Learned estimates of DFT results for real and hypothetical materials (not first-principles results).

ML-r2SCAN meta-GGA predicts that Ga18Ba8Te34O5 [No. 156] has an electron effective mass of 0.6 m₀. ML-r2SCAN meta-GGA gives WCuIn4Mg3O9 [No. 146] a predicted band gap Eg of 0.0 eV. ML-r2SCAN meta-GGA predicts that amorphous Hf0.62Si0.34Ba0.04O1.96 (remark: a learned potential made the glass) has a static relative permittivity εr of 12. ML-r2SCAN+rVV10 predicts that a stack of two HfSnTe4 monolayers (remark: this method failed a lab check) has a work of adhesion (Wad) of 0.33 J/m2.